ML estimates for known or invented materials.

Lu5YTe4 in R-3m by ML-r2SCAN => E_form -1.07 eV atom⁻¹
Ga11O15N in P1, N interstitial (N_{i}) by ML-r2SCAN with HSE06 band edges (remark: further charges may be stable) => charge-state transition level (0/1−) referenced to the VBM 2.94 eV
BaCu3SbO5 in C2/m by ML-r2SCAN+U => E_form -1.47 eV atom⁻¹
HgZnScTe5 (102) in I-42d by ML-r2SCAN+rVV10 => specific surface energy 0.33 J/m^2